Estimates, from a fitted model

Table. ML-estimated fundamental gap [eV].
SiP0.6As0.4Se: 1.61
In0.17Ga0.83N: 2.72
Cd0.9Al0.1O2: 3.46
Rb2CdGe3Se8: 2.24
BaCl0.01Br0.99I: 5.52
Ba2.1Sr0.9AlS4Cl: 4.08
NF3 [P2_1/c]: 9.44
HgSc2Se4: 1.01
MnAl2PbS5: 2.53
Cu2.5Zn0.5AlS4: 1.80
N2CdGe: 2.24
Cs6Ba2Re3Br22: 1.94
Sn0.99In0.02Al0.005Ga0.015Te: 0.27
Ge2O: 1.33
Li3Ca0.85Ba0.15MnN3: 1.23
Cs2ZnSn3S8: 2.77